Na2Ti7Se12 (C2/m)
functional: ML-r²SCAN+rVV10
cohesive energy: 4.7 eV/atom

Ba2RhHfZn6 (Fm-3m)
functional: ML-r²SCAN
cohesive energy: 2.8 eV/atom

Pt5Zn2Sn (Pbam)
functional: ML-r²SCAN
cohesive energy: 4.8 eV/atom

La3Pd4Ni4 (Immm)
functional: ML-r²SCAN
cohesive energy: 4.8 eV/atom

CdHfO3·H2O (Amm2)
functional: ML-r²SCAN+rVV10
cohesive energy: 5.1 eV/atom

SnGe4SbPd4Au5 (P4mm)
functional: ML-r²SCAN+rVV10
cohesive energy: 4.1 eV/atom

ScZr2V3F3 (Pmmn)
functional: ML-r²SCAN
cohesive energy: 5.5 eV/atom

Na2La2PSe3 (R3m)
functional: ML-r²SCAN+rVV10
cohesive energy: 4.5 eV/atom

K2Sr2(CO3)3 (R3)
functional: ML-r²SCAN
cohesive energy: 5.6 eV/atom

Ca2PdSi3 (Pmmn)
functional: ML-r²SCAN
cohesive energy: 4.4 eV/atom

Cr2FeRhGe (Pmm2)
functional: ML-r²SCAN
cohesive energy: 4.3 eV/atom

La5Ni2Zn4 (C2/m)
functional: ML-r²SCAN
cohesive energy: 3.4 eV/atom

Sr12Co5Rh (C2/m)
functional: ML-r²SCAN+rVV10
cohesive energy: 2.9 eV/atom

NdRhO3 (P2_1/m)
functional: ML-r²SCAN+rVV10
cohesive energy: 6.1 eV/atom

SmRuRhGe2 (I-4m2)
functional: ML-r²SCAN
cohesive energy: 5.6 eV/atom

ordered Ba0.5Ca0.5Ga (Amm2)
functional: ML-r²SCAN
cohesive energy: 2.9 eV/atom

Sc10C7 (C2/m)
functional: ML-r²SCAN
cohesive energy: 6.0 eV/atom

Ga7Sn (Fm-3m)
functional: ML-r²SCAN
cohesive energy: 2.7 eV/atom

NaZn4B3N6 (Im-3m)
functional: ML-r²SCAN
cohesive energy: 4.4 eV/atom

La2Mn2Ni15 (R-3m)
functional: ML-r²SCAN
cohesive energy: 4.6 eV/atom

Cs3K2NaZn2Cd4P6 (P-3m1)
functional: ML-r²SCAN+rVV10
cohesive energy: 2.4 eV/atom

Y2Cu4InSi3 (P-4m2)
functional: ML-r²SCAN
cohesive energy: 4.5 eV/atom

SrCaHfNiO6 (F-43m)
functional: ML-r²SCAN
cohesive energy: 5.9 eV/atom

Hf3FeZn2C (Fd-3m)
functional: ML-r²SCAN
cohesive energy: 5.4 eV/atom